Estimates, from a fitted model

For each compound: ML-estimated linear thermal expansion coefficient [10⁻⁶ K⁻¹]; ML-estimated thermal conductivity [W/m·K]; ML-estimated enthalpy of formation from the elements [eV per atom]
Li1.09Sn0.91, 26.1 22.4 -0.35
YCu13, 15.4 90 -0.08
Tb3NaAs3IO15, 9.9 2.01 -2.35
CaTiCl6, 22.3 1.35 -2.10
NaTiAsO5, 10.8 3.07 -2.34
Ni0.38Co0.62Cr2O4, 8.0 6.2 -2.11
La2Se2O7, 14.3 2.28 -2.46
Li2CsSb, 27.9 1.79 -0.64
BiLuO3, 9.5 1.67 -2.52
In2O5Ru, 8.2 5.7 -1.59
Rh3Ba4LaSe10, 13.8 0.61 -1.44
PdCoF7, 17.9 2.70 -1.63
Pt0.89Ir0.11, 8.8 46.1 0.05
Ti2Li6O7, 17.2 3.39 -2.73
MoMg2O4, 8.4 6.8 -2.63
CsSiTe3, 28.6 0.65 -0.61
Pd2Zr6Mg3O19, 8.0 3.53 -3.05
Sr3MgTa2O9, 8.7 2.98 -3.34
Mn0.38P0.62O2, 11.7 3.15 -2.46
PdO3, 12.4 12.9 -0.18
Yb2Ti2S1.75O5.25, 8.7 2.93 -3.11
Sc0.2Zr0.8O1.9174 [#137], 10.1 2.74 -3.78
LiGa0.98Cr0.02O2, 11.7 12.4 -2.34
Fe2PHO5, 9.3 2.89 -1.91
Os2Zn2O7, 4.8 5.8 -1.34
Mg4KP3, 18.1 4.17 -0.81
AuRh, 11.0 58 0.12
Fe2.04Ge0.96O4, 8.3 4.43 -1.71
AuHf2Se, 9.5 11.6 -0.87
Ba0.76Sr0.24Si2, 12.5 7.6 -0.46
Mg0.95Sn0.05, 24.5 64 -0.04
Mo0.68V0.32, 6.3 113 -0.08